Rough figures, taken from calculations and perturbed at random

| crystal | space group | system | method | remark | result |
|---|---|---|---|---|---|
| monoclinic HfO2 | - | substitutional silicon impurity at the hafnium site next to a substitutional tantalum impurity at the hafnium site (Si_Hf–Ta_Hf) | approximate HSE06 | - | complex binding energy (energy released on pairing) for (Si_Hf-Ta_Hf)⁻ formed from Si_Hf⁻ + Ta_Hf⁰ -0.05 eV |
| GaN | P63mc | F migration by the vacancy mechanism, wurtzite, on N's site, paired with a vacancy of N, charge +3 | approximate HSE06 | The guest and the vacancy have formal charges of one sign, so they may repel, and be kept together only by the definition | 2D migration barrier in the (0 0 1) plane 3.5 eV |
| InGaZnO4 | P2/m | substitutional nitrogen impurity at the oxygen site (N_O), ordered alloy | approximate HSE06 | N_O(+5) may not be converged; N_O(+4) may not be converged | E(5+/4+) - E_VBM 0.36 eV |
| zinc-blende GaP | - | substitutional nitrogen impurity at the phosphorus site next to a substitutional zinc impurity at the gallium site (N_P–Zn_Ga) | approximate HSE06 | - | complex binding energy (energy released on pairing) for Fermi energy at the conduction band edge 0.04 eV |
| GaAs | F-43m | Ti migration by the interstitial mechanism, zinc-blende, charge +1, unpaired electrons: 3 | approximate HSE06 | - | 3D migration barrier 1.98 eV |
| antiferrodistortive SrTiO3 | - | substitutional iron impurity at the titanium site next to a missing oxygen atom (Fe_Ti–V_O) | approximate HSE06 | sensitive to the host's soft mode; the perfect host can distort, which the reference lacks | E(2+/+) - E_VBM 1.13 eV |
| HfZrO4 | Pc | substitutional fluorine impurity at the oxygen site next to a missing hafnium atom (F_O–V_Hf), ordered alloy | approximate HSE06 | the host may rearrange around F_O–v_Hf(0); F_O–v_Hf can rearrange into a lower defect; the host may rearrange around v_Hf(-1); v_Hf can rearrange into a lower defect | complex binding energy (energy released on pairing) for (F_O-V_Hf)⁰ formed from F_O⁺ + V_Hf⁻ 1.12 eV |
| WS2 | P63/mmc | Ti migration by the interstitial mechanism, bulk 2H, charge +1, unpaired electrons: 3 | approximate r2SCAN | - | 2D migration barrier in the (0 0 1) plane 0.7 eV |
| α-quartz GeO2 | - | substitutional aluminum impurity at the germanium site next to the hydrogen interstitial (Al_Ge–H_i) | approximate HSE06 | - | complex binding energy (energy released on pairing) for (Al_Ge-H_i)⁰ formed from Al_Ge⁻ + H_i⁺ 0.93 eV |
| ZrSiO4 | I4_1/amd | substitutional aluminum impurity at the silicon site next to a substitutional nitrogen impurity at the oxygen site (Al_Si–N_O) | approximate HSE06 | Al_Si–N_O(+4) has rearranged away from the named sites | E(4+/3+) - E_VBM 1.66 eV |
| monoclinic ZrO2 | P21/c | Ta on Zr's site next to a vacancy of Zr | approximate HSE06 | the host may rearrange around Ta_Zr–v_Zr(+1); the host may rearrange around v_Zr(0); v_Zr can rearrange into a lower defect | complex binding energy (energy released on pairing) for (Ta_Zr-V_Zr)⁺ formed from Ta_Zr⁺ + V_Zr⁰ 0.48 eV |
| 4H-SiC | - | substitutional fluorine impurity at the carbon site next to a substitutional germanium impurity at the silicon site (F_C–Ge_Si) | approximate HSE06 | - | E(3+/+) - E_VBM 0.7 eV |